MgFeF$_4$ (magnesium iron fluoride) (space group Cmc2$_1$) by ML-r2SCAN+U -> vibrational Helmholtz energy A$_{vib}$ at 1000 K -259 meV/atom